Surrogate-model predictions

According to ML-estimated r2SCAN+rVV10, a tetragonal BaTiO3(100)/YCrO3(001) junction has a work of separation of 1.6 J/m².
At the ML-estimated r2SCAN+rVV10 level, a HoHg(110)/β-Co(110) junction shows a work of separation of 3 J/m².
At the ML-estimated r2SCAN+rVV10 level, a LaRh(010)/BP(100) junction (remark: this method failed a lab check: work of separation) shows a work of separation of 2.7 J/m².
According to ML-estimated r2SCAN+rVV10, a NbSe2(0001)/MoC(10-10) junction has a work of separation of 0.6 J/m².